Sr6Co6Ni9Sn12Ir7 (Pmmm) by ML-DFT-r2SCAN => imaginary part of the relative permittivity at 633 nm 17.7
SrCa₂Ir (P4/m, #83) by ML-DFT-r2SCAN => imaginary part of the relative permittivity at 633 nm 13.3